Rough figures, taken from calculations and perturbed at random

According to approximate HSE06 hybrid DFT, Nb on Hf's site next to Si on Hf's site in monoclinic HfO2 (P21/c) (remark: some electrons of Si_Hf(-2) may be the host's own) has a pairing energy (> 0 is attractive) for Nb_Hf⁻ + Si_Hf²⁻ ⇌ (Nb_Hf-Si_Hf)³⁻ of 0.01 eV.

According to approximate HSE06 hybrid DFT, Ti on Hf's site next to Y on Hf's site in HfSiO4 (I41/amd) has a pairing energy (> 0 is attractive) for Ti_Hf⁰ + Y_Hf⁻ ⇌ (Ti_Hf-Y_Hf)⁻ of 0.44 eV.